# Machine-learning estimates for real and hypothetical materials

Calculations on non-crystalline B0.36Y0.27Si0.19Al0.18O0.716N0.586 with ML-r2SCAN+rVV10 (remark: a learned potential made the glass) yield a formation energy of -2.27 eV/atom.
Calculations on non-crystalline (ZnO)0.467(In2O3)0.198(SiO2)0.168(WO3)0.168 with ML-r2SCAN+rVV10 (remark: a learned potential made the glass) yield a formation energy of -2.01 eV/atom.
Calculations on non-crystalline (ZrO2)0.667(Ta2O5)0.26(Al2O3)0.073 with ML-r2SCAN+rVV10 (remark: a learned potential made the glass) yield a formation energy of -3.35 eV/atom.
With ML-r2SCAN+rVV10, we obtain for non-crystalline Na6Se94 (remark: a learned potential made the glass) a formation energy of 0.05 eV/atom.
Calculations on non-crystalline (Al2O3)0.692(P2O5)0.178(SiO2)0.131 with ML-r2SCAN+rVV10 (remark: a learned potential made the glass) yield a formation energy of -3.02 eV/atom.
With ML-r2SCAN+rVV10, we obtain for non-crystalline BO0.6N0.6 (remark: a learned potential made the glass) a formation energy of -1.66 eV/atom.
Calculations on non-crystalline Ge12Te16Se72 with ML-r2SCAN+rVV10 (remark: a learned potential made the glass) yield a formation energy of -0.01 eV/atom.
With ML-r2SCAN+rVV10, we obtain for non-crystalline Ga15Ge32Se42S11 (remark: a learned potential made the glass) a formation energy of -0.30 eV/atom.
Calculations on non-crystalline Si0.64B0.22Zr0.14O1.446N0.296 with ML-r2SCAN+rVV10 (remark: a learned potential made the glass) yield a formation energy of -2.59 eV/atom.
Calculations on non-crystalline Al0.59Ca0.41O0.958N0.225 with ML-r2SCAN+rVV10 (remark: a learned potential made the glass) yield a formation energy of -2.87 eV/atom.
With ML-r2SCAN+rVV10, we obtain for amorphous Ge37In14Te49 (remark: a learned potential made the glass) a formation energy of -0.04 eV/atom.
Calculations on non-crystalline (ZnO)0.65(SiO2)0.24(SnO2)0.11 with ML-r2SCAN+rVV10 (remark: a learned potential made the glass) yield a formation energy of -2.02 eV/atom.
With ML-r2SCAN+rVV10, we obtain for amorphous Al66W24Cu10 oxide (remark: a learned potential made the glass) a formation energy of -2.74 eV/atom.
With ML-r2SCAN+rVV10, we obtain for non-crystalline Ga29Te42S29 (remark: a learned potential made the glass) a formation energy of -0.36 eV/atom.
With ML-r²SCAN, we obtain for non-crystalline Zr75Ti18N7 (remark: a learned potential made the glass) a formation energy of -0.11 eV/atom.
With ML-r2SCAN+rVV10, we obtain for non-crystalline (HfO2)0.595(TiO2)0.236(ZrO2)0.144(Al2O3)0.026 (remark: a learned potential made the glass) a formation energy of -3.61 eV/atom.
With ML-r2SCAN+rVV10, we obtain for non-crystalline Ta7Si21C72 (ρ = 3.019 g/cm³) (remark: a learned potential made the glass) a formation energy of 0.47 eV/atom.
With ML-r2SCAN+rVV10, we obtain for non-crystalline (La2O3)0.887(PbO)0.113 (remark: a learned potential made the glass) a formation energy of -3.51 eV/atom.
With ML-r2SCAN+rVV10, we obtain for non-crystalline Ge10As11Se79 (remark: a learned potential made the glass) a formation energy of -0.03 eV/atom.
With ML-r2SCAN+rVV10, we obtain for non-crystalline Si0.59Al0.38Hf0.03O0.589N0.814 (remark: a learned potential made the glass) a formation energy of -1.92 eV/atom.
Calculations on amorphous 51.1WO$_{3}$-40.2HfO$_{2}$-8.7La$_{2}$O$_{3}$ (mol%) with ML-r2SCAN+rVV10 (remark: a learned potential made the glass) yield a formation energy of -2.94 eV/atom.
Calculations on non-crystalline (ZnO)0.379(SiO2)0.328(SnO2)0.267(In2O3)0.026 with ML-r2SCAN+rVV10 (remark: a learned potential made the glass) yield a formation energy of -2.13 eV/atom.
With ML-r2SCAN+rVV10, we obtain for non-crystalline (Al2O3)0.578(Ga2O3)0.257(TiO2)0.165 (remark: a learned potential made the glass) a formation energy of -2.89 eV/atom.
With ML-r2SCAN+rVV10, we obtain for non-crystalline As29Sb24Se16S31 (remark: a learned potential made the glass) a formation energy of -0.08 eV/atom.